compound, symmetry, functional, interband contribution to ε2 at 1.5 eV
La2Rh3Si4Ti, #115, ML-DFT (r2SCAN), 21.1